Surrogate-model predictions

With ML-estimated r2SCAN, we obtain for $\mathrm{Sb_{i}}$ migration in trisilicon tetranitride [P6$_{3}$/m] (β-phase, +1 charge state) a migration barrier of 0.11 eV. Calculations on the ($\mathrm{La_{Zn}}$ + $\mathrm{Zn_{O}}$) complex in zinc(II) oxide with ML-predicted HSE06 yield a binding energy (positive if they attract) (La_Zn(+1) + Zn_O(0) → La_Zn–Zn_O(+1)) of 0.48 eV. Calculations on the ($\mathrm{Nb_{Si}}$ + $\mathrm{H_{i}}$) complex in 4H-carborundum with ML-predicted HSE06 yield a binding energy (positive if they attract) (between neutral defects) of 2.1 eV. With ML-estimated HSE06, we obtain for the ($\mathrm{N_{O}}$ + $\mathrm{Na_{i}}$) complex in hafnium orthosilicate [I4$_{1}$/amd] a binding energy (positive if they attract) (N_O(0) + Na_i(+1) → N_O–Na_i(+1)) of 0.21 eV.